Properties predicted by machine learning for possibly hypothetical materials (not first-principles results).

Calculations on Pd5Nb3Si2 [P4/mbm] with ML-r2SCAN yield a bulk modulus of 203 GPa.